Surrogate-model predictions

- K2PtS2(001) with an Y3GaO6(110) overlayer: estimated r²SCAN+rVV10 work of interfacial separation 0.91 J m-2
- Cu2GeTe3(010) with a V3Sb(110) overlayer: estimated r²SCAN+rVV10 work of interfacial separation 3.5 J m-2
- ferroelectric orthorhombic HfO2(100) with a HoTl(110) overlayer: estimated r²SCAN+rVV10 (remark: this method failed a lab check: work of separation) work of interfacial separation 1.71 J m-2
- Ga2Te5(100) with an OsP2(010) overlayer: estimated r²SCAN+rVV10 work of interfacial separation 0.96 J m-2
- hexagonal ZnS(0001)A with a Nb3Te(111) overlayer: estimated r²SCAN+rVV10 (remark: this method failed a lab check: work of separation) work of interfacial separation 2.4 J m-2
- SrTl(100) with a V2C(110) overlayer: estimated r²SCAN+rVV10 work of interfacial separation 2.77 J m-2
- HfB2(0001) with a CuS2(110) overlayer: estimated r²SCAN+rVV10 work of interfacial separation 4.87 J m-2
- trigonal SiO2(10-10) with a CuAl2(110) overlayer: estimated r²SCAN+rVV10 (remark: this method failed a lab check: work of separation) work of interfacial separation 2.47 J m-2
- monoclinic HfZrO4(10-2) [ferroelectric hafnia (210)] with a ThRh3(111) overlayer: estimated r²SCAN+rVV10 (remark: this method failed a lab check: work of separation) work of interfacial separation 1.77 J m-2
- BaF2(110) with a CaAg(111) overlayer: estimated r²SCAN+rVV10 (remark: this method failed a lab check: work of separation) work of interfacial separation 0.69 J m-2
- Ta2Si(101)/Cu(001) interface: estimated r²SCAN+rVV10 (remark: this method has passed no lab check, and failed one on pairs that react) work of separation (WoS) 3.74 J m-2
- P-31m Ta2N(10-10) on P63/mmc Mg(0001): estimated r²SCAN+rVV10 work of interfacial separation 2.47 J m-2